| crystal | symmetry | theory | shear modulus [GPa] |
|---|---|---|---|
| Cd₂Ta₃MgO₉F₃ | C2/c | ML-r2SCAN meta-GGA | 51 |
| AuTc₆Si | Pm3̄ | ML-r2SCAN meta-GGA | 100 |
| TaScSr₂S₆ | P2₁/c | ML-r2SCAN meta-GGA | 40.0 |
| La₅Si₃ | I4/mcm | ML-r2SCAN meta-GGA | 25.5 |
| InSi | Pnma | ML-r2SCAN meta-GGA | 27.5 |
| Au₂TbPdBa₆ | R3 | ML-r2SCAN meta-GGA | 6.8 |
| C₁₂H₁₁NO₃S₂ | P1̄ | ML-r2SCAN meta-GGA | 5.0 |
| ordered GeSe₀.₅S₀.₅ | P3c1 | ML-r²SCAN+rVV10 | 19.2 |
| Ti2CO2 | Pmmn | ML-r2SCAN meta-GGA | 100 |
| Hf7Ti2N9 | Fm-3m | ML-DFT (PBEsol) | 172 |
| Sr6Mg7 | R-3m | ML-r2SCAN meta-GGA | 11.5 |
| Pb₈HgCuS₁₀ | F4̄3m | ML-r²SCAN+rVV10 | 16.7 |
| Hg₆Ag₂Mg₃Y₂S₁₃ | P312 | ML-r²SCAN+rVV10 | 14.0 |
| Co₂Sc₂Ge | C2/c | ML-r2SCAN meta-GGA | 45.9 |
| Zn₃CuLa | P6₃/mmc | ML-r2SCAN meta-GGA | 28.6 |
| KHTeOF₄ | P2₁ | ML-r2SCAN meta-GGA | 9.3 |